Machine-learning estimates, not calculations

zircon-type ZrSiO₄, vacancy–Ca complex (V(Zr)–Ca(Si)) | estimated DFT-HSE06 (remark: shallow levels aren't counted) | transition level below conduction band (-2/-4) 3.83 eV